At the ML-r2SCAN level, Cs3BaI5 (cesium barium iodide) [#24] shows a m*_DOS,h of 4.4 m_e.
At the ML-r2SCAN+U level, Rb3NpF8 (rubidium neptunium fluoride) [#139] shows a m*_DOS,h of 20.1 m_e.